Approximate values: calculated results with some random noise added.

With the approximate DFT-HSE06 functional, the E_CBM - E(+3/+4) for N on O's site next to Si on Sc's site in cubic Sc2O3 (Ia-3) works out to 4.70 eV.
For N on O's site next to W on In's site in InGaZnO4 (P2/m, an ordered alloy) (remark: N_O–W_In(+5) is lower with its parts further apart; the host may rearrange around N_O–W_In(+5); N_O–W_In(+5) may not be converged; the host may rearrange around N_O(+2); W_In(+3) may not be converged), approximate PBE0 gives the pairing energy for N_O•• + W_In••• -> (N_O–W_In)••••• (positive means attraction) as -0.62 eV.
This section concerns Sn_Hf-C_O in monoclinic HfO₂, whose metastable E(−2/−1) - E_VBM in approximate DFT-HSE06 is about 3.0 eV.
Approximate DFT-r2SCAN pairing energy for Cl_C••• + vanadium_Si× -> (Cl_C–vanadium_Si)••• (positive means attraction) for a substitutional vanadium impurity at the silicon site complexed with a substitutional chlorine impurity at the carbon site in 4H-SiC (P6₃mc): about 1.20 eV.
Entry for Mo0.75W0.25Te2 on InSe (remark: this method failed a lab check: barrier for holes): approximate r2SCAN+rVV10 with HSE06 band edges band offset VBM(bottom layer) − VBM(top layer) = about -1.5 eV.
The approximate DFT-HSE06 prediction for the pairing energy for n-type limit, EF = Ec (positive means attraction) of Ti_Mg-Ga_Mg in rock salt MgO is about -0.16 eV.
Using approximate DFT-HSE06, we find that the E(−1/+1) - E_VBM for Si_N-Ge_Si in beta-Si₃N₄ (P6₃/m) (remark: Ge_Si–Si_N(+1) can rearrange into a lower defect; the host may rearrange around Ge_Si–Si_N(+1); Ge_Si–Si_N can rearrange into a lower defect) is about 2.40 eV.
Using approximate DFT-r2SCAN, we find that the segregation energy at the most favorable site for Ag with Al in solid solution (450 K) is about -0.21 eV.
Estimated upper-bound migration energy Em parallel to the (1 0 0) plane for tin interstitial migration in Al₂O₃ (C2/m, θ-phase, charge state +4) (remark: r2SCAN's barrier changed by +0.51 eV from the smaller supercell to the larger, so it may not be converged in the cell's size; In r2SCAN a form with the displaced host atom further from the guest, or the host further rearranged, lies up to 0.4 eV below the lowest compact form; The r2SCAN search in 100 sites also met a path whose top is at only about 1.6 eV) (approximate DFT-r2SCAN): 2.87 eV.
The predicted E_CBM - E(0/+1) for Y_Hf-La_Hf in ordered Hf₀.₅Zr₀.₅O₂ (Pc, ordered alloy) (remark: the host may rearrange around La_Hf–Y_Hf(+1)), using approximate DFT-HSE06, is about 4.7 eV.
With the approximate r2SCAN+rVV10 with HSE06 band edges functional, the band offset CBM(top layer) − CBM(bottom layer) for 1L-SnS₂/1L-TiNBr works out to 0.2 eV.
In the approximate DFT-r2SCAN description of Ge_Si-As_Si in α-quartz SiO₂ (P3₂21), the pairing energy for As_Si• + Ge_Si× -> (As_Si–Ge_Si)• (positive means attraction) is 0.13 eV.
The value we adopt for the approximate r2SCAN+rVV10 with HSE06 band edges band offset CBM(top layer) − CBM(bottom layer) of HfS3 on SnS2 is about 0.38 eV.
